These calculated values have been blurred a little, so none is exact.

Note that the approximate HSE06+SOC valence band discontinuity ΔE_v (positive if higher in Al0.6875Ga0.3125N) for the Ga0.3125Al0.6875N/Ga0.0625Al0.9375N heterojunction (substrate: AlN(0001)) (remark: this method failed a lab check: barrier for holes) is about 0.3 eV.
Evaluating the valence band discontinuity ΔE_v (positive if higher in In0.9375Ga0.0625As0.9375Sb0.0625) for the In0.9375Ga0.0625As0.9375Sb0.0625/In0.9375Ga0.0625As0.8125P0.1875 heterojunction (substrate: GaSb(001)) with approximate HSE06+SOC gives about 0.36 eV.
The approximate HSE06+SOC data give the valence band discontinuity ΔE_v (positive if higher in Ge) for the Ge/Sn0.03125Si0.96875 heterojunction (substrate: Ge(001)) as 0.39 eV.
For the Ge/Si0.5625Ge0.3125Sn0.125 heterojunction (substrate: Si0.25Ge0.75(001)), the valence band discontinuity ΔE_v (positive if higher in Ge) expected from approximate HSE06+SOC is 0.4 eV.
Method: approximate dielectric-dependent hybrid+SOC; property: valence band discontinuity ΔE_v (positive if higher in BaSnO3); structure: the BaSnO3/Y0.5Bi0.5Al0.25Lu0.75O3 heterojunction (substrate: Y0.5Bi0.5Al0.25Lu0.75O3(001)); value: -1.9 eV.
For the ZnSe0.625S0.375/Zn0.6875Hg0.3125S heterojunction (substrate: Hg0.3125Zn0.6875S(001)), the approximate HSE06+SOC valence band discontinuity ΔE_v (positive if higher in ZnS0.375Se0.625) is about 0.13 eV.
For a system consisting of AlSb/In0.6875Al0.3125As on InAs(001), the approximate HSE06+SOC valence band discontinuity ΔE_v (positive if higher in AlSb) is 0.09 eV.
[approximate HSE06+SOC] The valence band discontinuity ΔE_v (positive if higher in Hg0.625Zn0.375S0.1875Se0.8125) for the Hg0.625Zn0.375S0.1875Se0.8125/Hg0.0625Zn0.875Cd0.0625Se0.4375Te0.5625 heterojunction (substrate: InP(001)) is -0.2 eV.
Approximate HSE06+SOC predicts the valence band discontinuity ΔE_v (positive if higher in Hg0.3125Mg0.6875Te) for the Mg0.6875Hg0.3125Te/Mg0.1875Cd0.8125Te heterojunction (substrate: CdTe(001)) to be -0.17 eV.
For a system consisting of the ZnSe/Mg0.3125Zn0.6875Se heterojunction (substrate: ZnSe(001)), the approximate HSE06+SOC valence band discontinuity ΔE_v (positive if higher in ZnSe) is 0.05 eV.
The valence band discontinuity ΔE_v (positive if higher in In0.125Ga0.875As) that approximate HSE06+SOC assigns to the Ga0.875In0.125As/In0.0625Al0.9375As0.9375Sb0.0625 heterojunction (substrate: GaAs0.9375P0.0625(001)) is 0.45 eV.
Turning to the CdSe0.875S0.125/Cd0.8125Hg0.1875Se heterojunction (substrate: GaSb(001)), the approximate HSE06+SOC valence band discontinuity ΔE_v (positive if higher in CdS0.125Se0.875) amounts to about -0.20 eV.
The predicted valence band discontinuity ΔE_v (positive if higher in In0.25Ga0.75P) for the Ga0.75In0.25P/Al0.8125Ga0.1875As0.3125P0.6875 heterojunction (substrate: AlAs0.6875P0.3125(001)), using approximate HSE06+SOC, is about 0.2 eV.
Q: What is the approximate HSE06+SOC valence band discontinuity ΔE_v (positive if higher in GaSb) for GaSb/In0.4375Al0.375Ga0.1875As0.4375Sb0.5625 on GaSb(001)? A: about 0.34 eV.
The approximate HSE06+SOC result for the valence band discontinuity ΔE_v (positive if higher in Al0.75Ga0.25Sb) of Al0.75Ga0.25Sb/AlAs0.25Sb0.75 on GaSb(001) is about 0.0 eV.
For the In0.375Al0.0625Ga0.5625P/Al0.625In0.375P heterojunction (substrate: GaAs0.8125P0.1875(001)), the approximate HSE06+SOC valence band discontinuity ΔE_v (positive if higher in In0.375Al0.0625Ga0.5625P) is 0.3 eV.
For the In0.25Al0.625Ga0.125As0.0625Sb0.9375/Al0.75In0.25Sb heterojunction (substrate: GaSb(001)), the valence band discontinuity ΔE_v (positive if higher in In0.25Al0.625Ga0.125As0.0625Sb0.9375) at the approximate HSE06+SOC level of theory is about -0.09 eV.
